Values estimated by a neural network for possibly hypothetical materials (not first-principles results).

Formula & Space group & Functional & Electron polaron binding energy [meV] \\
\hline
Ca2BeP2 & Cmc21 & ML-r2SCAN+rVV10 and r2SCAN & 34 \\
DyB2O4Cl & P-1 & ML-r²SCAN & 282 \\
LiZnInF6 & P42nm & ML-r²SCAN & 204 \\
CsLaCdS$_3$ & Cmcm, no. 63 & ML-r2SCAN+rVV10 and r2SCAN & 52 \\
BaLaAl$_3$OS$_6$ & P2$_1$, no. 4 & ML-r²SCAN & 94 \\
P2SSe2 & R3m & ML-r2SCAN+rVV10 and r2SCAN & 16 \\
YAgZrS4 & Imma & ML-r²SCAN & 39 \\
Y$_2$ZrSe$_5$ & Pnma, no. 62 & ML-r²SCAN & 31 \\
Bi$_6$O$_7$Cl$_3$F & Pnma, no. 62 & ML-r²SCAN & 109 \\
PrB$_2$O$_4$Br & P$\bar{1}$, no. 2 & ML-r²SCAN & 262 \\
BiSeBr & P6$_3$mc, no. 186 & ML-r2SCAN+rVV10 and r2SCAN & 20 \\
K$_2$PdS$_2$ & Immm, no. 71 & ML-r2SCAN+rVV10 and r2SCAN & 52 \\
Ba$_2$LuGaO$_5$ & Imma, no. 74 & ML-r²SCAN & 122 \\
BaYScSbO$_6$ & R3m, no. 160 & ML-r²SCAN & 193 \\
Dy$_3$ZnCuAu$_2$S$_9$ & P6$_3$, no. 173 & ML-r²SCAN & 36 \\
KNaPaTaN4 & P-31c & ML-r²SCAN & 134 \\